- SrAg$_{2}$Al in Pnma: ML-r²SCAN elastic constant (C33) 84 GPa
- HfPt$_{4}$Zn$_{5}$ in P4/mmm: ML-r²SCAN elastic constant (C33) 202 GPa
- LiLa4CuO8 in Cmmm: ML-r²SCAN elastic constant (C33) 255 GPa
- CaV$_{2}$InF$_{8}$ in P-1: ML-r²SCAN elastic constant (C33) 82 GPa
- CaLaPdCu in Amm2: ML-r²SCAN elastic constant (C33) 73 GPa
- TaZnNi in Imm2: ML-r²SCAN elastic constant (C33) 323 GPa
- LaPdIn6 in P4/mmm: ML-r²SCAN elastic constant (C33) 99 GPa
- Y$_{4}$Zr$_{2}$Ga$_{3}$Ag$_{9}$ in P-3m1: ML-r²SCAN elastic constant (C33) 141 GPa
- Sc4PdMn2Zn in R-3m: ML-r²SCAN elastic constant (C33) 150 GPa
- Pd$_{2}$PtGe$_{4}$ in C2/m: ML-r²SCAN elastic constant (C33) 197 GPa
- C$_{16}$H$_{16}$MgN$_{6}$O$_{8}$ in P-1: ML-r2SCAN+rVV10 elastic constant (C33) 48 GPa
- Ti$_{8}$CrB$_{9}$P$_{9}$ in C2/m: ML-r²SCAN elastic constant (C33) 359 GPa
- ThNiRh5 intermetallic in P4/mmm: ML-r²SCAN elastic constant (C33) 284 GPa
- Ca$_{4}$PdTe$_{2}$S in P2/m: ML-r2SCAN+rVV10 elastic constant (C33) 76 GPa
- SrY$_{4}$ON$_{4}$ in I4/m: ML-r²SCAN elastic constant (C33) 296 GPa
- Ta4AsP2 in Fmmm: ML-r2SCAN+rVV10 elastic constant (C33) 336 GPa
- Cr2TaSe4 in R3m: ML-r²SCAN elastic constant (C33) 97 GPa
- Ti$_{2}$CuGa$_{2}$ in P4/mbm: ML-r²SCAN elastic constant (C33) 197 GPa
- CaLaZn$_{3}$ in Cmcm: ML-r²SCAN elastic constant (C33) 69 GPa
- Fe$_{5}$Co$_{9}$Si$_{5}$Rh$_{6}$ in I4/mcm: ML-r²SCAN elastic constant (C33) 331 GPa
- Ba$_{3}$Gd$_{4}$O$_{9}$ in R3: ML-r2SCAN and HSE06 elastic constant (C33) 183 GPa
- Ti3Pd2In in P4/mmm: ML-r²SCAN elastic constant (C33) 202 GPa
- MoCoRuIr in Pmmm: ML-r²SCAN elastic constant (C33) 459 GPa
- CeGa$_{2}$As$_{2}$ in P6$_{3}$/mmc: ML-r²SCAN elastic constant (C33) 113 GPa